Estimated by a model fitted to DFT

| crystal | functional | remark | work of separation [J/m²] |
|---|---|---|---|
| film of Ti2GaN(0001) on Na2S(111) | estimated r²SCAN+rVV10 | this method failed a lab check: work of separation | 0.65 |
| Pm-3m Na3OCl(100) on P63cm GdInO3(10-10) | estimated r²SCAN+rVV10 | - | 2.06 |
| TiN(001) on ZrSiO4(101) (zircon structure) | estimated r²SCAN+rVV10 | this method failed a lab check: a work of adhesion's change between two substrates | 1.26 |
| Cmc21 Zn2PN3(100) on Pm-3m TlCl(110) | estimated r²SCAN+rVV10 | - | 0.65 |